Provenance: each value below was estimated by a machine-learned model emulating the named method, and none was calculated or measured. Some random noise has been added.

Method: estimated r2SCAN+rVV10; property: work of separation (relaxed separated slabs minus the joined interface, per unit area, with the impurity on its preferred side); structure: the NiAl(110)/ζ-Fe2N-type Mo2C(111) interface after the addition of 6.1 Zr atoms per square nanometre (remark: this method has passed no lab check, and failed one on pairs that react); value: 3.37 J/m².
Property: segregation energy (best interface site versus semiconductor bulk, negative values favour pile-up); system: a single Pd interstitial sitting between the BaSi film and the Ge(111) surface (remark: an idealized interface); estimated r2SCAN value: -1.9 eV.
With estimated r2SCAN, the segregation energy (best interface site versus semiconductor bulk, negative values favour pile-up) for the Pd_i defect sitting between the Mo3Ge film and the Si(111) surface (remark: an idealized interface) is -1.8 eV.
Density functional theory with estimated HSE06 puts the binding energy (separated minus paired, all defects neutral) for one W atom in place of a host Si atom immediately neighbouring the Pd interstitial in Si at 2.6 eV.
In the case of one As atom in place of a host Si atom at the interface that Si3Ge(001) forms with amorphous Ga2O3 (remark: an idealized interface; a learned potential made the glass), the dopant segregation energy (best interface site relative to the semiconductor interior, negative if the interface is preferred) from estimated r2SCAN is -0.7 eV.
For the C_i defect and a single Sr atom replacing Si side by side in SiGe, the estimated HSE06 defect-pair binding energy (all species neutral, positive for attraction) is 1.5 eV.
Estimated HSE06 predicts the pair binding energy for a pair of adjacent defects in SiGe, ordered as zinc blende (the real alloy is random) comprising the Na-on-Ge substitution and one N atom in an interstitial position (remark: all defects neutral) to be 2.5 eV.
